ML estimates for materials that may not exist (not calculations):

bilayer Ta2Cl
functional: ML-r²SCAN+rVV10
remark: this method failed a lab check
work of separation: 0.448 J/m²

La0.5Y0.5ScO3/SrHf0.25Ti0.75O3 on PrScO3(001)
functional: an ML model of a dielectric-dependent hybrid+SOC
remark: this method failed a lab check
electron barrier from the first layer into the second: -2.50 eV

In<sub>3</sub>Y<sub>24</sub>Sb<sub>21</sub>Te<sub>31</sub> [Pm]
functional: ML-r²SCAN+rVV10
shear modulus: 29.5 GPa

SrF2 [Pbcn], interstitial F
functional: ML-HSE06
remark: further charges may be stable
transition level above valence band (0/-1): 2.01 eV

Be<sub>2</sub>Ge<sub>3</sub>As<sub>2</sub>Te [P-4m2]
functional: ML-r²SCAN+rVV10
shear modulus: 52 GPa

amorphous Al<sub>2</sub>O<sub>3</sub>-SiO<sub>2</sub>-La<sub>2</sub>O<sub>3</sub> (34.7 mol% SiO<sub>2</sub> and 9.9 mol% La<sub>2</sub>O<sub>3</sub>, balance Al<sub>2</sub>O<sub>3</sub>)
functional: an ML model of a learned potential
density: 3.29 g/cm³

SbI<sub>3</sub> homobilayer
functional: ML-r²SCAN+rVV10
remark: this method failed a lab check
work of separation: 0.192 J/m²

Ac2Ga2Te [R-3m]
functional: ML-r2SCAN
plasma frequency: 2.01 eV

Sc2AgTe [Cmcm], (010) surface
functional: ML-r2SCAN
surface energy: 0.27 J/m²

Cd<sub>7</sub>MoAs<sub>16</sub>(031) slab [I222]
functional: ML-r2SCAN
surface energy: 0.46 J/m²

La<sub>3</sub>Zr<sub>3</sub>SiNi<sub>6</sub>Ge [Cm]
functional: ML-r2SCAN
remark: without LO-TO splitting
top optical phonon: 286 cm⁻¹

Nb2FePtAl2 [I-42d]
functional: ML-r2SCAN
static permittivity: 39.9

AlCr on amorphous SiO2
functional: ML-r2SCAN
remark: a learned potential made the glass
unrelaxed work of separation: 0.69 J/m²

In<sub>6</sub>Ag<sub>6</sub>Sr [Immm]
functional: ML-r2SCAN
plasma frequency: 5.03 eV

Fe<sub>2</sub>Ba<sub>3</sub>O<sub>6</sub> [I4/mmm]
functional: ML-r2SCAN
energy of formation: -2.44 eV per atom

Ga<sub>2</sub>Mn<sub>4</sub>Cd(001) slab [P4<sub>2</sub>/mnm]
functional: ML-r2SCAN
adsorption energy of H by r2SCAN: -0.36 eV

Ge2Te5Se2 [I-43m], Te vacancy
functional: ML-DD-RSH-CAM
remark: further charges may be stable
transition level above valence band (0/-1): 0.65 eV

CaTa<sub>9</sub>InSi<sub>6</sub>Mo [Pmm2]
functional: ML-r2SCAN
energy of formation: -0.47 eV per atom

TaS<sub>2</sub>(0001) on top of YScO<sub>3</sub>(100)
functional: ML-r²SCAN+rVV10 with HSE06 band edges
remark: this method failed a lab check
electron barrier: 4.82 eV

TiMgAg<sub>2</sub>Se<sub>4</sub> [I-4]
functional: ML-HSE06
estimated band gap: 1.98 eV

interface between Bi(0001) and MgWO<sub>4</sub>(−111)
functional: ML-r²SCAN+rVV10 with HSE06 band edges
electron barrier: 0.57 eV

LaRbF<sub>4</sub>(001) slab [P4/mmm]
functional: ML-r2SCAN
ionization potential: 6.40 eV

amorphous MgO-doped SiO<sub>2</sub> (4 mol% MgO)
functional: ML-HSE06
remark: a learned potential made the glass
estimated gap with tail states: 6.13 eV

SnTi<sub>3</sub>La<sub>4</sub>F<sub>24</sub> [P2<sub>1</sub>/c]
functional: ML-r²SCAN+U and HSE06
static permittivity: 11.4